Crystal, Symmetry, System, Method, Result
EuMn(PO4)2, "C2/m, monoclinic", -, ML-r2SCAN+U, spin polarisation at Fermi level 100 %
CaGeSe2, "P3m1, trigonal", T = 300 K, ML-r2SCAN+rVV10, median speed (heat carriers) 2.01 km/s
Mg3Zr9Zn8Sn24, "P6_3/mmc, hexagonal", -, ML-r²SCAN, elastic constant (C12) 54 GPa
Y3TiGa3Ge2, "P-62m, hexagonal", -, ML-r²SCAN, transverse sound speed 3.03 km/s